formula	symmetry	functional	long-wavelength birefringence
MnSi6Se11	Pna2_1	ML-r2SCAN+rVV10 shifted to the HSE06 gap	0.10
Ag2PbSiS4	I-42m	ML-r2SCAN shifted to the HSE06 gap	0.07
ZnIn2SiN4	P-42m	ML-r2SCAN shifted to the HSE06 gap	0.04
BeAl3CuSn2PN7	Pc	ML-r2SCAN+rVV10 shifted to the HSE06 gap	0.09
ScVO3	Cmcm	ML-r2SCAN+U shifted to the HSE06 gap	0.12
InBiCl6	P-1	ML-r2SCAN+rVV10 shifted to the HSE06 gap	0.06
KErS2	R-3m	ML-r2SCAN+rVV10 shifted to the HSE06 gap	0.10
RbIO3	P2_1/m	ML-r2SCAN shifted to the HSE06 gap	0.18
Mg2Ga2PN5	Imm2	ML-r2SCAN shifted to the HSE06 gap	0.06
NbCaO3	P6_3cm	ML-r2SCAN+U shifted to the HSE06 gap	0.4
C24H16FeN10S2	P-1	ML-r2SCAN+rVV10 shifted to the HSE06 gap	0.5
Na2U2MoO10	P2_1/c	ML-r2SCAN shifted to the HSE06 gap + spin-orbit coupling	0.04